Surrogate-model predictions

Calculations on B substituting for Hf directly beside an interstitial O atom in monoclinic HfO2 with surrogate HSE06 yield a fixed-charge binding energy (q = +1) of 1.86 eV.
Calculations on a complex of one Cr atom in an interstitial position and a vacant Si site at nearest-neighbour separation in diamond cubic Si in Fd-3m with ML-estimated HSE06 yield an association energy for v_Si(-1) + Cr_i(+1) → v_Si–Cr_i(0) of 2.44 eV.
With ML-predicted HSE06, we obtain for a nearest-neighbor pair of a vacancy on the N site and a N vacancy in wurtzite GaN a pair binding energy (v_N(0) + v_N(+1) → v_N–v_N(+1)) of 0.46 eV.